Estimated by a model fitted to DFT

1. film of Pbcn W₂C (010) on P6₃/mmc Li₃As (101̄1): ML-predicted r2SCAN+rVV10 (remark: this method failed a lab check: work of separation) ideal work of separation 2.12 J/m2